Values estimated by a neural network for real and hypothetical materials (not first-principles results)

Calculations on double-layer LaSe3 with ML-r2SCAN+rVV10 (remark: this method failed a lab check) yield a work of separation of 0.343 J/m².

With ML-r2SCAN+rVV10, we obtain for double-layer FePS3 (remark: this method failed a lab check) a work of separation of 0.269 J/m².

With ML-r2SCAN+rVV10, we obtain for double-layer AuNiSe4 (remark: this method failed a lab check) a work of separation of 0.495 J/m².

With ML-r2SCAN+rVV10, we obtain for double-layer CdAl2Se4 (remark: this method failed a lab check) a work of separation of 0.257 J/m².

Calculations on double-layer CrP2Se7 with ML-r2SCAN+rVV10 (remark: this method failed a lab check) yield a work of separation of 0.255 J/m².

With ML-r2SCAN+rVV10, we obtain for double-layer MgAs2Se6 (remark: this method failed a lab check) a work of separation of 0.272 J/m².

With ML-r2SCAN+rVV10, we obtain for double-layer PtI2 (remark: this method failed a lab check) a work of separation of 0.313 J/m².

Calculations on bilayer CuI2 (group 166) with ML-r2SCAN+rVV10 (remark: this method failed a lab check) yield a work of separation of 0.241 J/m².

Calculations on double-layer MnI2 with ML-r2SCAN+rVV10 (remark: this method failed a lab check) yield a work of separation of 0.198 J/m².

With ML-r2SCAN+rVV10, we obtain for double-layer FeOCl (remark: this method failed a lab check) a work of separation of 0.222 J/m².

Calculations on bilayer NpCo2 with ML-r2SCAN+rVV10 (remark: this method failed a lab check) yield a work of separation of 0.419 J/m².

Calculations on double-layer ThLaTe6 with ML-r2SCAN+rVV10 (remark: this method failed a lab check) yield a work of separation of 0.364 J/m².

With ML-r2SCAN+rVV10, we obtain for the AgBiAs2Se6 bilayer (space group No. 148) (remark: this method failed a lab check) a work of separation of 0.292 J/m².

Calculations on double-layer ZrTiTe4 with ML-r2SCAN+rVV10 (remark: this method failed a lab check) yield a work of separation of 0.343 J/m².

Calculations on bilayer Ta2NiS6 with ML-r2SCAN+rVV10 (remark: this method failed a lab check) yield a work of separation of 0.328 J/m².

Calculations on double-layer CdI2O6 with ML-r2SCAN+rVV10 (remark: this method failed a lab check) yield a work of separation of 0.789 J/m².